Surrogate-model predictions

Ta5Si3 (110) deposited on Ta2Ni (110) / ML-r²SCAN+rVV10 / interface separation energy: 5.05 J/m²
Pb (111) deposited on Cu3Au (111) / ML-r²SCAN+rVV10 / interface separation energy: 1.82 J/m²
Pm-3m YbHg(110) on Fm-3m ZrB12(110) / ML-r²SCAN+rVV10 / interface separation energy: 2.91 J/m²
Li2Se (111) deposited on Ba4As2O (110) / ML-r²SCAN+rVV10 / interface separation energy: 0.5 J/m²
AcH2 (111) deposited on Y5Si3 (0001) / ML-r²SCAN+rVV10 / interface separation energy: 1.42 J/m²
TiC (100) deposited on CsH (110) / ML-r²SCAN+rVV10 (remark: this method failed a lab check: work of separation) / interface separation energy: 0.44 J/m²
LaMg2 (110) deposited on TiO2 (110) [P4_2/mnm] / ML-r²SCAN+rVV10 (remark: this method failed a lab check: work of separation) / interface separation energy: 2.33 J/m²
Fm-3m Au(111) on P6/mmm YCu5(10-10) / ML-r²SCAN+rVV10 / interface separation energy: 3.13 J/m²
NiAs (10-10) deposited on Li2CN2 (101) / ML-r²SCAN+rVV10 (remark: this method failed a lab check: work of separation) / interface separation energy: 0.37 J/m²
P63mc ZnO(10-10) on C2/c BiVO4(110) / ML-r²SCAN+rVV10 / interface separation energy: 1 J/m²
Ti3Al (0001) deposited on WSe2 (0001) / ML-r²SCAN+rVV10 (remark: this method failed a lab check: work of separation) / interface separation energy: 1.2 J/m²
Rh(001) on GaPO4(01−12) (berlinite structure) / ML-r²SCAN+rVV10 (remark: this method failed a lab check: a work of adhesion's change between two substrates) / work of interfacial separation per unit area: 1.15 J/m²